Compound; Space group; Case; Functional; Surface energy per unit area [J m⁻²]
Ti29N31; R-3m; (0001)-oriented surface; ML-r2SCAN meta-GGA; 0.72
SiGeSb2Pt2Au2; Cmmm; (110)-oriented surface; ML-r2SCAN meta-GGA; 0.65